Surrogate-model predictions

With ML-estimated r2SCAN+rVV10, we obtain for a hexagonal BaNiO3(11-20)/orthorhombic Li2PdO2(001) junction a work of separation W_sep of 0.8 J m⁻². With ML-estimated r2SCAN+rVV10, we obtain for a Pu2C3-type Y2C3(100)/tetragonal Ba2SnO4(001) junction (remark: this method failed a lab check: work of separation) a work of separation W_sep of 1.1 J m⁻². Calculations on a tetragonal CoSn2(110)/trigonal CaCd2P2(10-11) junction with ML-estimated r2SCAN+rVV10 (remark: this method failed a lab check: work of separation) yield a work of separation W_sep of 0.9 J m⁻². With ML-estimated r2SCAN+rVV10, we obtain for a hexagonal SrAg5(11-21)/trigonal TiSe2(0001) junction a work of separation W_sep of 1.1 J m⁻². Calculations on a bcc Nb(110)/CrB-type TaB(010) junction with ML-estimated r2SCAN+rVV10 yield a work of separation W_sep of 5.6 J m⁻². Calculations on P-4m2 Ga2AsP(112) [zincblende (110)] on Fd-3m La2Zr2O7(110) with ML-estimated r2SCAN+rVV10 yield a work of separation W_sep of 0.9 J m⁻². Calculations on an orthorhombic Zr3AlN(021)/cubic TiC(100) junction with ML-estimated r2SCAN+rVV10 yield a work of separation W_sep of 3.4 J m⁻². With ML-estimated r2SCAN+rVV10, we obtain for a tetragonal NbTe4(110)/ε-Cu15Si4(110) junction a work of separation W_sep of 1.4 J m⁻². With ML-estimated r2SCAN+rVV10, we obtain for an orthorhombic TiSi(210)/orthorhombic MgTi2O5(110) junction (remark: this method failed a lab check: work of separation) a work of separation W_sep of 1.3 J m⁻². With ML-estimated r2SCAN+rVV10, we obtain for Pnma Sb2Se3(100) on P21/c TaON(100) a work of separation W_sep of 0.3 J m⁻². Calculations on a fcc Au(111)/trigonal CaMg2As2(0001) junction with ML-estimated r2SCAN+rVV10 (remark: this method failed a lab check: work of separation) yield a work of separation W_sep of 1.4 J m⁻². With ML-estimated r2SCAN+rVV10, we obtain for Pt(111) on MgTiO3(0001) (ilmenite type) (remark: this method failed a lab check: a work of adhesion's change between two substrates) a work of separation W_sep of 1 J m⁻².